Surrogate-model predictions

Crystal & Space group & System & Theory & Remark & Result \\
\hline
hexagonal lanthanum oxide & - & defect pair of a missing oxygen atom and a titanium-on-lanthanum substitution & ML-predicted HSE06 hybrid DFT & - & binding energy of the complex (Ti$_{\mathrm{La}}$[0] + v$_{\mathrm{O}}$[0] -> (Ti$_{\mathrm{La}}$-v$_{\mathrm{O}}$)[0], isolated defects minus complex) 0.22 eV \\
ZnO & P63mc & Cr migration by the interstitial mechanism, wurtzite, charge 0 & ML-estimated r2SCAN meta-GGA & - & migration barrier 0.93 eV \\
ceria (CeO2) & Fm-3m & Cl on O's site next to interstitial Co & estimated HSE06 hybrid DFT & - & binding energy of the complex (Cl$_{\mathrm{O}}$[+1] + Co$_{\mathrm{i}}$[+4] -> (Cl$_{\mathrm{O}}$-Co$_{\mathrm{i}}$)[+5], isolated defects minus complex) -0.29 eV \\
zinc-blende GaAs & F-43m & Ag on Ga's site next to Na on Ga's site & ML-HSE06 hybrid DFT & shallow levels aren't counted & (-2/-3) level relative to the valence band maximum 0.79 eV \\
BeO (beryllium oxide) & P6$_3$mc & migration of the Ge$_{\mathrm{Be}}$–v$_{\mathrm{Be}}$ pair, wurtzite, net charge 0 & ML-r2SCAN meta-GGA & - & migration barrier 2.27 eV \\
rutile tin dioxide & - & defect pair of sodium at an interstitial site and a carbon-on-tin substitution & surrogate HSE06 hybrid DFT & shallow levels aren't counted & (+2/+1) level's depth below the conduction band minimum 2.55 eV \\
HfO$_2$ (hafnium oxide) & P2$_1$/c & ruthenium interstitial migration, monoclinic, doubly positive & estimated HSE06 hybrid DFT & - & migration barrier 3.56 eV \\
β-gallium oxide & C2/m & defect pair of a niobium-on-gallium substitution and a germanium-on-gallium substitution & surrogate HSE06 hybrid DFT & - & binding energy of the complex (n-type limit, E$_F$ = E$_c$, isolated defects minus complex) 0.03 eV \\
GaN (gallium nitride) & - & defect pair of manganese at an interstitial site and an arsenic-on-nitrogen substitution & ML-predicted HSE06 hybrid DFT & - & binding energy of the complex (As$_{\mathrm{N}}$[0] + Mn$_{\mathrm{i}}$[0] -> (As$_{\mathrm{N}}$-Mn$_{\mathrm{i}}$)[0], isolated defects minus complex) 0.23 eV \\
ordered Hf$_{0.5}$Zr$_{0.5}$O$_2$ & Pc & defect pair of a titanium-on-hafnium substitution and a lithium-on-zirconium substitution, ordered alloy phase & ML-estimated HSE06 hybrid DFT & shallow levels aren't counted & (0/-1) level relative to the valence band maximum 1.08 eV \\
cubic scandium oxide & - & defect pair of nickel at an interstitial site and a silver-on-scandium substitution & ML-HSE06 hybrid DFT & - & binding energy of the complex (Ag$_{\mathrm{Sc}}$[-2] + Ni$_{\mathrm{i}}$[0] -> (Ag$_{\mathrm{Sc}}$-Ni$_{\mathrm{i}}$)[-2], isolated defects minus complex) 0.69 eV \\
Y2O3 & Ia-3 & Ti migration by the vacancy mechanism, bixbyite, on Y's site, paired with a vacancy of Y, charge -3 & ML-estimated r2SCAN meta-GGA & - & migration barrier 2.65 eV \\
sphalerite (zinc sulfide) & - & defect pair of chromium at an interstitial site and a missing zinc atom & ML-estimated HSE06 hybrid DFT & shallow levels aren't counted & (+2/0) level's depth below the conduction band minimum 3.24 eV \\
MgO & Fm-3m & Cd on Mg's site next to Mn on Mg's site & surrogate HSE06 hybrid DFT & - & binding energy of the complex (Cd$_{\mathrm{Mg}}$[0] + Mn$_{\mathrm{Mg}}$[0] -> (Cd$_{\mathrm{Mg}}$-Mn$_{\mathrm{Mg}}$)[0], isolated defects minus complex) 0.12 eV \\
monoclinic ZrO2 & P21/c & Ba on Zr's site next to Mo on Zr's site & surrogate HSE06 hybrid DFT & shallow levels aren't counted & (+3/+2) level relative to the valence band maximum 0.27 eV \\
Ge (germanium) & - & defect pair of a substitutional arsenic dopant and a substitutional silver dopant & estimated HSE06 hybrid DFT & - & binding energy of the complex (n-type limit, E$_F$ = E$_c$, isolated defects minus complex) 1.01 eV \\
alpha-Al2O3 & R-3c & Ge on Al's site next to K on Al's site & ML-HSE06 hybrid DFT & - & binding energy of the complex (Ge$_{\mathrm{Al}}$[+1] + K$_{\mathrm{Al}}$[-2] -> (Ge$_{\mathrm{Al}}$-K$_{\mathrm{Al}}$)[-1], isolated defects minus complex) 1.24 eV \\
bixbyite In2O3 & Ia-3 & interstitial Be next to interstitial F & ML-HSE06 hybrid DFT & shallow levels aren't counted & (+2/+1) level relative to the valence band maximum 0.1 eV \\
ZnTe & F-43m & Sn migration by the vacancy mechanism, zinc-blende, on Zn's site, paired with a vacancy of Zn, charge 0 & surrogate r2SCAN meta-GGA & - & migration barrier 1.5 eV \\
InGaZnO4 & P2/m & As on Zn's site next to Na on In's site, an ordered alloy & estimated HSE06 hybrid DFT & shallow levels aren't counted & (+2/+1) level relative to the valence band maximum 0.12 eV \\
quartz (silica) & P3$_2$21 & defect pair of a tin-on-silicon substitution and a scandium-on-silicon substitution & estimated HSE06 hybrid DFT & - & binding energy of the complex (Sc$_{\mathrm{Si}}$[-1] + Sn$_{\mathrm{Si}}$[-1] -> (Sc$_{\mathrm{Si}}$-Sn$_{\mathrm{Si}}$)[-2], isolated defects minus complex) -1.07 eV \\
SiC & F-43m & N migration by the interstitial mechanism, 3C, charge -1 & ML-estimated HSE06 hybrid DFT & - & migration barrier 2.44 eV \\
BN (boron nitride) & F-43m & defect pair of a silicon-on-nitrogen substitution and a beryllium-on-boron substitution & ML-HSE06 hybrid DFT & - & binding energy of the complex (Be$_{\mathrm{B}}$[-1] + Si$_{\mathrm{N}}$[+3] -> (Be$_{\mathrm{B}}$-Si$_{\mathrm{N}}$)[+2], isolated defects minus complex) 3 eV \\
AlN (aluminum nitride) & - & defect pair of a silicon-on-nitrogen substitution and a sulfur-on-nitrogen substitution & estimated HSE06 hybrid DFT & - & binding energy of the complex (S$_{\mathrm{N}}$[+1] + Si$_{\mathrm{N}}$[+1] -> (S$_{\mathrm{N}}$-Si$_{\mathrm{N}}$)[+2], isolated defects minus complex) -0.14 eV \\